{"compound": "BaAl2TiSe6", "space_group": "P1", "method": "ML-r2SCAN", "Frohlich constant for electrons": 4.8}
{"compound": "Li8MnTl8Zn7S16", "space_group": "P21/m", "method": "ML-r2SCAN", "Frohlich constant for electrons": 2.02}
{"compound": "CsAlH4", "space_group": "Pnma", "method": "ML-r2SCAN", "Frohlich constant for electrons": 5.1}
{"compound": "Cs2BeZn2SnP4", "space_group": "Ama2", "method": "ML-r2SCAN", "Frohlich constant for electrons": 0.73}
{"compound": "Dy2In6CN2O12", "space_group": "P63/mmc", "method": "ML-r2SCAN", "Frohlich constant for electrons": 1.67}
{"compound": "SrAg2SiOTe3", "space_group": "P1", "method": "ML-r2SCAN", "Frohlich constant for electrons": 1.14}
{"compound": "ordered SrSe0.75S0.25", "space_group": "R-3m", "method": "ML-r²SCAN+rVV10 and r²SCAN", "Frohlich constant for electrons": 1.73}
{"compound": "KBa2P5O15", "space_group": "Pc", "method": "ML-r2SCAN", "Frohlich constant for electrons": 3.68}